Surrogate-model predictions

| formula | space group | case | method | remark | result |
|---|---|---|---|---|---|
| wurtzite AlN | P63mc | S on N's site next to interstitial Co | ML-predicted HSE06 | - | complex binding energy, S_N(+1) + Co_i(+2) → S_N–Co_i(+3) -1.37 eV |
| zinc-blende GaAs | - | As on Ga's site next to Sr on Ga's site | ML-predicted HSE06 | - | binding energy (positive if they attract) (between neutral defects) 1.25 eV |
| Ge | Fd-3m | Au atom at an interstitial site in charge state +1, diamond-cubic | ML-predicted r2SCAN | - | hopping barrier for long-range diffusion 0.18 eV |
| monoclinic ZrO2 | - | La substituting for Zr paired with W in place of one Zr atom | estimated HSE06 | shallow levels aren't counted | position of the -1/-2 level above the VBM 4.96 eV |
| LaAlO3 | R-3c | migration of interstitial Hf, rhombohedral, charge +4 | ML-estimated HSE06 | - | hopping barrier for long-range diffusion 2.96 eV |
| diamond cubic Si | - | nearest-neighbor pair of a Cu_i interstitial and a vacant Si site | ML-predicted HSE06 | - | binding energy with pair and constituents neutral 2.01 eV |
| α-Al2O3 | - | Cl_O-Sr_Al complex | ML-HSE06 | - | pair binding energy (Cl_O(+1) + Sr_Al(-1) → Cl_O–Sr_Al(0)) 1.07 eV |
| zinc-blende GaP | - | Ca(Ga) diffusing via V(Ga) with charge -4 | ML-predicted HSE06 | - | rate-limiting migration barrier 2.26 eV |
| zinc-blende BAs | - | complex of one Re atom in place of a host B atom and the N_As substitutional defect at nearest-neighbour separation | surrogate HSE06 | shallow levels aren't counted | position of the +1/0 level above the VBM 0.94 eV |
| wurtzite GaN | - | complex of substitutional P on the Ga sublattice and the Ga vacancy | ML-estimated HSE06 | - | binding energy (positive if they attract) (P_Ga(+2) + v_Ga(-2) → P_Ga–v_Ga(0)) 2.49 eV |
| HfZrO4 | Pc | single B atom replacing Zr paired with K at a site normally held by Hf at nearest-neighbour distance, an ordered alloy | ML-HSE06 | - | binding energy (positive if they attract) (B_Zr(-1) + K_Hf(-1) → B_Zr–K_Hf(-2)) 1.78 eV |
| m-HfO2 | - | Sc_Hf-Te_O complex | ML-estimated HSE06 | shallow levels aren't counted | transition level for +3/+1 relative to the VBM 1.61 eV |
| zinc-blende ZnTe | - | nearest-neighbour configuration of Al at a site normally held by Zn and the Si-on-Te substitution | surrogate HSE06 | - | binding energy when E_F lies at the valence band's top 0.31 eV |
| ZnO | - | Fe_Zn bound to a nearest-neighbour Zn vacancy in the -2 charge state, wurtzite | ML-predicted r2SCAN | - | activation energy for migration 1.01 eV |
| fluorite CaF2 | - | single F interstitial with an extra Cu atom between lattice sites as its nearest neighbour | surrogate HSE06 | - | complex binding energy with E_F at mid-gap 0.85 eV |
| α-quartz SiO2 | - | nearest-neighbor pair of P substituting for O and Hf on the Si site | estimated HSE06 | shallow levels aren't counted | transition level above valence band (+2/+1) 1.69 eV |
| orthorhombic NiSi | - | Hf_Si–V_Si pair | estimated r2SCAN | - | hopping barrier for long-range diffusion 1.86 eV |
| 4H-SiC | - | P on C's site next to Pd on C's site | ML-estimated HSE06 | shallow levels aren't counted | +2/+1 level, VBM-referenced 0.89 eV |
| beta-Si3N4 | P63/m | Hf_Si-Nb_Si complex | surrogate HSE06 | shallow levels aren't counted | E(-2/-3) − E_VBM 5.45 eV |
| InGaZnO4 | P2/m | B on Ga's site next to interstitial Be, an ordered alloy | ML-predicted HSE06 | - | binding energy when E_F lies at the conduction band's bottom 0.81 eV |
| bixbyite Y2O3 | - | As_O substitutional defect immediately neighbouring Si occupying one Y site | estimated HSE06 | - | reaction energy gain for As_O(-1) + Si_Y(-1) → As_O–Si_Y(-2) 1.28 eV |
| zinc-blende AlAs | - | Co_i interstitial beside Si on the Al site | ML-HSE06 | shallow levels aren't counted | +2/+1 level relative to the VBM 1.49 eV |
| hcp Ru | - | Sb substituting Ru and migrating via a Ru vacancy | ML-estimated r2SCAN | - | activation energy for migration 2.43 eV |
| hexagonal BN | - | interstitial Mn directly beside a single Ca atom replacing B | surrogate HSE06 | - | reaction energy gain for Ca_B(-1) + Mn_i(0) → Ca_B–Mn_i(-1) 1.18 eV |
| CdTe | - | S_Te with a neighbouring V_Te carrying total charge 0, zinc-blende | surrogate r2SCAN | - | diffusion barrier 1.59 eV |
| SiGe | F-43m | 0 state of interstitial Ni atoms, ordered zinc-blende | ML-estimated HSE06 | - | hopping barrier for long-range diffusion 0.5 eV |
| orthorhombic Si2N2O | - | one Al atom in place of a host Si atom as a nearest neighbour of one Ba atom in place of a host Si atom | ML-HSE06 | - | complex binding energy for total charge -1 0.6 eV |
| diamond (C) | - | Ca on C's site next to Cl on C's site | surrogate HSE06 | - | energy gain upon Ca_C(-1) + Cl_C(+1) → Ca_C–Cl_C(0) 5.29 eV |
| In0.5Ga0.5As, with In and Ga in alternate (001) planes (the real alloy is mostly random) | - | first-neighbour pair formed by interstitial Co and Sr occupying one In site | estimated HSE06 | shallow levels aren't counted | location of ε(+1/0) above the valence band edge 0.33 eV |
| bixbyite In2O3 | Ia-3 | N occupying one O site and the Co_i defect side by side | estimated HSE06 | shallow levels aren't counted | +4/+2 level, VBM-referenced 0.63 eV |
| monoclinic Ga2O3 | - | Mo on Ga's site next to Y on Ga's site | ML-estimated HSE06 | shallow levels aren't counted | ε(+3/+2) − E_V 1.35 eV |
| GeO2 | P42/mnm | S on interstitial sites in the -2 charge state, rutile | ML-r2SCAN | - | migration barrier 0.57 eV |